Estimates, from a fitted model

# ML-estimated thermal conductivity [W m⁻¹ K⁻¹]; ML-estimated volume per atom [Å³]; ML-estimated heat of formation [eV/atom]; ML-estimated bulk modulus B [GPa]; ML-estimated highest zone-center phonon frequency [cm^-1]
KCaSc3F12: 2.3 13.40 -4.1 69 580
Pr2Hf2Se7: 0.8 24.9 -1.8 68 230
CuSbSCl2: 1.0 22.1 -0.65 35 350
GdSi2HO6: 2.8 11.48 -3.1 100 1700
LiY0.14Dy0.86F4 (I4_1/a): 4.1 12.00 -4.0 80 480
RuSiO4: 13 10.44 -2.1 160 970
SbSe: 1.0 27.4 -0.23 40 200
Cu3NbS3.95Se0.05: 3.9 20.4 -0.71 43 430
Ag2TiTeO6: 1.5 12.72 -1.5 110 790
Na3VO4: 2.6 13.60 -2.3 47 860
ZrH4: 14 7.82 -0.33 80 1700
MgAgBiTe3: 0.49 29.5 -0.43 36 200
Mg2Ge0.93Si0.07: 4.6 21.7 -0.35 54 270
NaSrPbS3F: 0.8 23.4 -1.6 36 440
K4NdI7: 0.53 44.0 -1.7 12 150
CaAlSbRuO7: 4.0 11.00 -2.3 180 830